Estimated by a model fitted to DFT

ML-r2SCAN+rVV10 predicts that a film of SrMg (110) (Pm-3m) on Cu (100) (Fm-3m) has a W_sep of 2 J/m2.
ML-r2SCAN+rVV10 gives P63/mmc NiSb(0001) on P42/mnm MnF2(100) (remark: this method failed a lab check: work of separation) a W_sep of 0.9 J/m2.
ML-r2SCAN+rVV10 predicts that Fm-3m Co2FeAl(110) on R-3 CaSnO3(10-14) (remark: this method failed a lab check: work of separation) has a W_sep of 1.8 J/m2.
ML-r2SCAN+rVV10 predicts that a film of ScB12 (111) (Fm-3m) on ScGe2 (010) (Cmcm) has a W_sep of 3.7 J/m2.